Rough figures, taken from calculations and perturbed at random

Fe_Ga-Zn_Ga in beta-Ga₂O₃ was studied in approximate HSE, where its E_bind (positive means attraction) for (Fe_Ga–Zn_Ga)⁺ from Fe_Ga⁰ + Zn_Ga⁺ equals 0.26 eV.
Within approximate HSE, Be_C-Ge_C in cubic diamond (C) is found to have an E_bind (positive means attraction) for neutral pair from neutral constituents of 2.88 eV.
Within approximate HSE, P_Si-Hᵢ in beta-Si₃N₄ in P6₃/m, #176 is found to have an E_bind (positive means attraction) for neutral pair from neutral constituents of 3.15 eV.
Within approximate HSE, Al on Ga's site next to a vacancy of N in wurtzite GaN in P63mc is found to have an E_bind (positive means attraction) for (Al_Ga–V_N)⁺ from Al_Ga⁰ + V_N⁺ of -0.37 eV.
Al_Hf-V_O in ferroelectric orthorhombic HfO₂ was studied in approximate HSE, where its E_bind (positive means attraction) for (Al_Hf–V_O)⁻ from Al_Hf⁻ + V_O⁰ equals -0.18 eV.
Within approximate HSE, As_Si-O_C in 4H-SiC is found to have an E_bind (positive means attraction) for neutral pair from neutral constituents of 2.37 eV.
F_O-V_O in alpha-Al₂O₃ in R3̄c, #167 was studied in approximate HSE, where its E_bind (positive means attraction) for neutral pair from neutral constituents equals 1.26 eV.
Within approximate HSE, Si on Zr's site next to interstitial O in monoclinic ZrO2 in P21/c is found to have an E_bind (positive means attraction) for neutral pair from neutral constituents of 0.69 eV.